# ML estimates for known or invented materials (not first-principles results)

Ti₃Si₄O (space group #166) by ML-r2SCAN => density of states at the Fermi energy 0.384 per eV per atom